Neural-network predictions for possibly hypothetical materials (not simulated directly).

Compound  Space group  Case  Method  Remark  Ionization energy [eV]
(121)-oriented Er$_{2}$Mn$_{2}$O$_{10}$WZn surface  Imma  from the bulk band edges  ML-hybrid DFT (HSE06)  4f levels left out  6.68